ML estimates for known or invented materials

ML-BEEF-vdW, on RPBE's structures predicts that the monoclinic Ni4Al3V (100) surface in P21 has a BEEF-vdW adsorption energy of OH of -1.0 eV.
an ML model of the study of adsorption in HSE06+D4 (starting from r²SCAN+rVV10's structures) gives a (100)-oriented surface of tetragonal HoPS4 (holmium thiophosphate) in I41/acd an E_ads(O) from HSE06+D4 of 1.5 eV.
an ML model of the study of adsorption in HSE06+D4 (starting from r²SCAN+rVV10's structures) predicts that a (10-1)-oriented surface of bodieite (Bi2SO4(TeO3)2) has an E_ads(H) from HSE06+D4 of 0.7 eV.
an ML model of the study of adsorption in HSE06 (starting from r²SCAN's structures) gives the hexagonal Pd2Ge (11-20) surface in P-62m a HSE06-calculated hydrogen adsorption energy ΔE_H of -0.4 eV.
an ML model of the study of adsorption in HSE06 (starting from r²SCAN's structures) predicts that the (100) surface of Os3Ag7Al11 in Cmmm has a HSE06-calculated oxygen adsorption energy ΔE_O of -0.3 eV.
ML-r2SCAN meta-GGA predicts that the orthorhombic Mg3IrCu (010) surface in Cmcm has a ΔE_ads(NH3) at the r²SCAN level of -0.7 eV.
ML-r2SCAN meta-GGA predicts that the triclinic AgTaMoTeO8 (10-1) surface in P-1 has a r²SCAN ΔE_ads(H) of 0.0 eV.
an ML model of the study of adsorption in HSE06+D4 (starting from r²SCAN's structures) predicts that the rhombohedral IrCu6 (10-12) surface in R-3m has an E_ads(N) from HSE06+D4 of 0.1 eV.